{"compound": "monoclinic SrSeO₄", "space_group": "P2₁/c", "method": "ML-r²SCAN+SOC", "spin-splitting coefficient αCB [eV Å]": 0.0000}
{"compound": "tetragonal niobium cobalt boride NbCo₂B₂", "space_group": "I4/mmm", "method": "ML-DFT-r2SCAN", "width of the photon-energy range with hyperbolic dispersion [eV]": 0.000}